Machine-learning estimates, not calculations

surrogate r²SCAN+rVV10 gives Nb4N5(100)/AgYTe2(101) (remark: this method failed a lab check: work of separation) an interfacial work of separation of 1.4 J/m^2.